Estimated by a model fitted to DFT

Ru hopping between interstitial positions in SiC (space group F-43m) (3C, neutral) was studied in ML-DFT-HSE06, where its migration barrier equals 2.25 eV.

Within ML-DFT-HSE06, Si migration by the vacancy mechanism in GaSb (space group F-43m) (zinc-blende, on Ga's site, paired with a vacancy of Ga, charge +2) is found to have a migration barrier of 1.99 eV.

Within ML-DFT-r2SCAN, Co migration by the interstitial mechanism in MgO (space group Fm-3m) (rock-salt, charge +2) is found to have a migration barrier of 0.48 eV.

Within ML-DFT-r2SCAN, diffusion of the Lu_Ti-Vac_Ti complex in TiO2 (space group I41/amd) (anatase, -5 charge state) is found to have a migration barrier of 2.39 eV.

Diffusion of the Be_Zn-Vac_Zn complex in ZnS (space group F-43m) (zinc-blende, -2 charge state) was studied in ML-DFT-r2SCAN, where its migration barrier equals 1.57 eV.